| formula | method | unrelaxed work of separation W_sep [J/m2] |
|---|---|---|
| monolayer MoSSe (Se side down) contacted by AuAl2(111) | ML-r²SCAN+rVV10 | 0.58 |
| monolayer ZrNCl contacted by W(111) | ML-r²SCAN+rVV10 | 0.79 |
| monolayer MoS2 contacted by NbSe2 | ML-r²SCAN+rVV10 | 0.30 |
| monolayer phosphorene contacted by Mo(111) | ML-r²SCAN+rVV10 | 5.60 |
| monolayer SnSe2 on Mg(10-10) | ML-r²SCAN+rVV10 | 5.85 |
| monolayer GaTe on Ga(010) | ML-r²SCAN+rVV10 | 0.41 |
| monolayer WSi2N4 contacted by As(0001) | ML-r²SCAN+rVV10 | 0.27 |
| monolayer MoSe2 contacted by RuAl(110) | ML-r²SCAN+rVV10 | 1.36 |
| monolayer Sb2Te3 on IrO2(110) | ML-r²SCAN+rVV10 | 1.44 |
| monolayer PbI2 on TiTe2 | ML-r²SCAN+rVV10 | 0.20 |
| monolayer ZrNCl on VSe2 | ML-r²SCAN+rVV10 | 0.24 |
| monolayer h-BN on Nb(110) | ML-r²SCAN+rVV10 | 1.01 |
| monolayer WSSe (S side down) contacted by Pd(110) | ML-r²SCAN+rVV10 | 1.51 |
| monolayer antimonene on Au(100) | ML-r²SCAN+rVV10 | 1.07 |
| monolayer PtSe2 on Cr(100) | ML-r²SCAN+rVV10 | 4.15 |
| monolayer MoSSe (Se side down) on WSi2(110) | ML-r²SCAN+rVV10 | 0.83 |
| monolayer PtSe2 contacted by AuIn2(111) | ML-r²SCAN+rVV10 | 0.58 |
| monolayer ZrNCl contacted by ZrSiSe | ML-r²SCAN+rVV10 | 0.23 |
| monolayer phosphorene on Zn(0001) | ML-r²SCAN+rVV10 | 0.55 |
| monolayer SnSe contacted by Re(0001) | ML-r²SCAN+rVV10 | 2.65 |
| monolayer BiOI contacted by ZrSiTe | ML-r²SCAN+rVV10 | 0.22 |
| monolayer MoSSe (Se side down) contacted by Au(100) | ML-r²SCAN+rVV10 | 0.73 |
| monolayer SnS2 contacted by Ru(10-10) | ML-r²SCAN+rVV10 | 7.22 |
| monolayer PtTe2 on TiS2 | ML-r²SCAN+rVV10 | 0.31 |
| monolayer Sb2Te3 contacted by Cd(10-10) | ML-r²SCAN+rVV10 | 0.45 |
| monolayer h-BN on Ir(100) | ML-r²SCAN+rVV10 | 0.50 |
| monolayer MoTe2 on Au(110) | ML-r²SCAN+rVV10 | 0.91 |
| monolayer BiOBr contacted by Re(0001) | ML-r²SCAN+rVV10 | 0.57 |
| monolayer HfSe2 on Ta2Se | ML-r²SCAN+rVV10 | 0.38 |
| monolayer ZrNCl on Cd(0001) | ML-r²SCAN+rVV10 | 0.36 |
| monolayer α-In2Se3 (octahedral In down) contacted by Pd(110) | ML-r²SCAN+rVV10 | 1.82 |
| monolayer PtTe2 contacted by AuIn2(111) | ML-r²SCAN+rVV10 | 0.62 |